These calculated values have been blurred a little, so none is exact.

[approximate r2SCAN meta-GGA] The activation energy for diffusion (E_a) for V_Ni-mediated Al_Ni diffusion in Ni is about 2.83 eV.
Q: What is the approximate r2SCAN meta-GGA activation energy for diffusion (E_a) for V_Au-mediated Ta_Au diffusion in Au? A: 1.7 eV.
Using approximate r2SCAN meta-GGA, we find that the activation energy for diffusion (E_a) for V_Ag-mediated Ru_Ag diffusion in Ag is 2.3 eV.
For Mo migration by the vacancy mechanism in Pt (Fm-3m, fcc, on Pt's site, paired with a vacancy of Pt), the activation energy for diffusion (E_a) expected from approximate r2SCAN meta-GGA is about 3.63 eV.
For reference, the approximate r2SCAN meta-GGA activation energy for diffusion (E_a) for V_W-mediated Ag_W diffusion in W is 5.05 eV.
